A machine-learned model estimated all of the following values to approximate the stated functional; they are not calculations or measurements. Some random noise has been added.

The ML-estimated r2SCAN interface segregation energy (lowest-energy interface site minus semiconductor bulk site) for Li at an interstitial site at the ScGa2/Si(001) interface (remark: an idealized interface) is -0.7 eV.
With the ML-estimated r2SCAN functional, the best-site segregation energy (interface minus semiconductor interior) for the Sb-on-Ge substitution at the interface between TaSi2 and Ge(111) (remark: an idealized interface) works out to -1.1 eV.
Turning to a film of Y(0001) on YF3(010) (β-YF3 structure) with F at 0.40 monolayer coverage at the interface (remark: not checked against measurements), the ML-estimated r2SCAN relaxed adhesion energy (work per area to split the interface, minimized over which surface keeps the impurity) amounts to 0.9 J/m2.
For the minimum segregation energy (interface minus semiconductor interior, at the most favourable site) for NbSi2 (CrSi2 type) on SiGe(001) with a single Sc interstitial at the interface (remark: an idealized interface), the ML-estimated r2SCAN value is -2.3 eV.
Turning to the Re(0001)/TaN-ended TaN(11-21) (ε-TaN structure) junction incorporating Cr impurities at 1.4e15 cm⁻² (remark: not checked against measurements), the ML-estimated r2SCAN relaxed work of separation (impurity left on the energetically preferred surface) amounts to 4.5 J/m2.
Property: solute segregation energy (energy with the dopant at its preferred interface site less that with it in the semiconductor); system: Sb at a site normally held by Si at the interface of Si(111) with an overlayer of Al (remark: an idealized interface); ML-estimated r2SCAN value: about -0.87 eV.
Next is the Ir(001)/ruthenium diboride-type RuB2(110) stack with 8.0 F atoms per square nanometre between the layers (remark: this method has passed no lab check, and failed one on pairs that react), where ML-estimated r2SCAN+rVV10 puts the separation energy per unit area (after relaxation, impurity kept on the side that minimizes the energy) at 0.4 J/m².
Using ML-estimated HSE06, we find that the trapping energy (energy released when the neutral cluster binds one more neutral interstitial) for an interstitial S atom held at a monovacancy with four Sb substituted in its first shell in silicon is about 0.3 eV.
ML-estimated HSE06 neutral binding energy (referenced to the two isolated neutral defects, positive if pairing is favoured) for Al at an interstitial site in the first coordination shell of the P-on-O substitution in Sc2O3: 4.4 eV.
The ML-estimated r2SCAN+rVV10 functional places the relaxed separation work for Ga(010) deposited over 4.9 atoms/nm² of Ti on fluorite-type NiSi2(110) (remark: this method has passed no lab check, and failed one on pairs that react) at 2.22 J/m2.
ML-estimated r2SCAN puts the relaxed film-substrate work of separation for the Nb(110)/rock salt-type HfN(110) boundary decorated with 4.6e14 atoms/cm² of Cr (remark: not checked against measurements) at about 3.8 J/m².
Estimated relaxed separation work for the In(101)/Mo-ended Mo2B(001) (CuAl2 structure) interface with Cl at 4.9 atoms per nm² (remark: not checked against measurements) (ML-estimated r2SCAN): 0.6 J/m².
Checked the ML-estimated r2SCAN interface segregation energy (referenced to the dopant inside the semiconductor, negative if the best interface site attracts it) for the ScB12/Si(001) interface with an interstitial Cr atom (remark: an idealized interface) and got -2.5 eV.
ML-estimated r2SCAN | a single Ga atom replacing Si at the interface of Si3Ge(001) with an overlayer of amorphous HfO2 (remark: an idealized interface; a learned potential made the glass) | solute segregation energy (energy with the dopant at its preferred interface site less that with it in the semiconductor) | 0.30 eV
